Neural-network predictions for real and hypothetical materials (not simulated directly):

When V12Ga3Sn (Pmmm) is calculated with ML-r2SCAN, the plasma frequency is 1.86 eV. When Pd15As2 (R-3) is calculated with ML-r2SCAN, the plasma frequency is 3.04 eV. When Zr2Sc6In6CoCuNi2 (P-62m, No. 189) is calculated with ML-r2SCAN, the plasma frequency is 2.33 eV. When MnHf6C3S6 (C2/m) is calculated with ML-r2SCAN, the plasma frequency is 3.10 eV. We ran ML-r2SCAN on CaLaY5Ga8Pd4 (P-3m1, No. 164) and found that its plasma frequency is 2.76 eV. When Y4SnScS2 (P2/m, No. 10) is calculated with ML-r2SCAN+rVV10, the plasma frequency is 2.55 eV. When Zr12Fe8Co3Rh (Pm, No. 6) is calculated with ML-r2SCAN, the plasma frequency is 2.07 eV. We ran ML-r2SCAN on Al2Ga2Ni2IrRh (I4mm, No. 107) and found that its plasma frequency is 4.74 eV. When Au2GaBa2 (C2/m, No. 12) is calculated with ML-r2SCAN, the plasma frequency is 2.57 eV. We ran ML-r2SCAN on Ni2Cu10AgAu11 (P4/mmm) and found that its plasma frequency is 6.38 eV. We ran ML-r2SCAN on BaCu2Ag (R-3m, No. 166) and found that its plasma frequency is 4.67 eV. When FeSc2TaS6 (P63/mcm, No. 193) is calculated with ML-r2SCAN+rVV10, the plasma frequency is 1.43 eV. We ran ML-r2SCAN on BaCu9Al4 (P4/mnc, No. 128) and found that its plasma frequency is 4.18 eV. We ran ML-r2SCAN on CaAg4SnPt2 (P4/mmm, No. 123) and found that its plasma frequency is 5.35 eV. We ran ML-r2SCAN on CrFe3Co4 (R-3m) and found that its plasma frequency is 3.11 eV. When YGaSe (Immm, No. 71) is calculated with ML-r2SCAN+rVV10, the plasma frequency is 3.58 eV.